Neural-network predictions for known or invented materials.

| Formula | Symmetry | Theory | Estimated band gap [eV] |
|---|---|---|---|
| monoclinic Ta8CoSi3 | P2/m | ML-DFT-r2SCAN | 0.0 |